Values estimated by a neural network for materials that may not exist

compound & theory & γ$_{int}$ [J m⁻²] \\
\hline
RuAl/InAs(110) interface & ML-r2SCAN & 1.03 \\
Ti$_2$Pd$_3$/CdTe(001) interface & ML-r2SCAN & 0.49 \\
VSn$_2$/InGaP$_2$(001) interface & ML-r2SCAN & 0.62 \\
FeGe/ZnO(000$\bar{1}$) interface & ML-r2SCAN & 1.52 \\
Yb/CdZnTe$_2$(110) interface & ML-r2SCAN & -3.13 \\
Ta$_5$B$_6$/O-terminated diamond(100) interface & ML-r2SCAN & -2.99 \\
YRh$_5$/ZnO(10$\bar{1}$0) interface & ML-r2SCAN & -0.50 \\
TiPt$_8$/GaAs(100) interface & ML-r2SCAN & 0.20 \\
Ni$_2$B/InAs(100) interface & ML-r2SCAN & 1.30 \\
PtGa$_2$/InGaP$_2$(001) interface & ML-r2SCAN & 0.80 \\
YGa/AlGaAs$_2$(001) interface & ML-r2SCAN & -0.63 \\
ZrGe on InAlAs2(001) & ML-r2SCAN & 0.48 \\
MoNi$_4$/6H-SiC(0001) interface & ML-r2SCAN & 1.22 \\
TiCu$_2$Al/β-Ga$_2$O$_3$(010) interface & ML-r2SCAN & -0.22 \\
La$_2$Ni$_3$/GaN(0001) interface & ML-r2SCAN & 0.42 \\
Ti$_5$Sn$_3$/Si(111) interface & ML-r2SCAN & 0.05 \\